Compound & Method & Remark & Valence offset (film less substrate) [eV] \\
\hline
cubic AlP(110)/orthorhombic GeS(001), coincidence cell 3 & ML-r2SCAN+rVV10 with HSE06 band edges & - & -0.59 \\
tetragonal PbTiO₃(210)/cubic Cu₃NbSe₄(100) & ML-r2SCAN+rVV10 with HSE06 band edges & - & -0.16 \\
cubic SrO(100)/orthorhombic MgTi₂O₅(001) & ML-r2SCAN+rVV10 with HSE06 band edges & - & 0.73 \\
hexagonal BaAgP(101̄0)/tetragonal SnO₂(100) & ML-r2SCAN+rVV10 with HSE06 band edges & - & 3.59 \\
orthorhombic BaBr₂(001)/monoclinic LaNbO₄(010) & ML-r2SCAN+rVV10 with HSE06 band edges & - & 1.17 \\
P-4m2 AlInP2(001) [zincblende (100)] on P21 Sb2O5(10-1), fit 3 & ML-r2SCAN+rVV10 with HSE06 band edges & - & 2.30 \\
Pnnm FeAs2(101) on Cmcm Ta3N5(110) & ML-r2SCAN+rVV10 with HSE06 band edges & - & 1.27 \\
orthorhombic Ca₂SiO₄(100)/cubic InP(110) & ML-r2SCAN+rVV10 with HSE06 band edges & - & -1.87 \\
orthorhombic Ag₃PS₄(010)/tetragonal AgAlS₂(101) & ML-r2SCAN+rVV10 with HSE06 band edges & - & 0.33 \\
rhombohedral RbLuS₂(0001)/orthorhombic SiS₂(010) & ML-r2SCAN+rVV10 with HSE06 band edges & - & 3.41 \\
F-43m ZnTe(110) on C2/m SrBi2Se4(100) & ML-r2SCAN+rVV10 with HSE06 band edges & - & 0.56 \\
cubic SnF₃(100)/rhombohedral RbErO₂(101̄4) & ML-r2SCAN+rVV10 with HSE06 band edges & 4f levels left out & -0.82 \\
orthorhombic GdAlO₃(100)/β-Ba₂TiO₄(001) & ML-r2SCAN+rVV10 with HSE06 band edges & 4f levels left out & -0.62 \\
tetragonal TeO₂(101)/cubic Ge(100), coincidence cell 2 & ML-r2SCAN+rVV10 with HSE06 band edges & - & -2.87 \\
rhombohedral NaInS₂(101̄4)/cubic C(100) & ML-r2SCAN+rVV10 with HSE06 band edges & - & -1.06 \\
P4/nmm BaHBr(001) on P-4m2 HgCdTe2(001) [zincblende (100)] & ML-r2SCAN+rVV10 with HSE06 band edges & - & -1.26 \\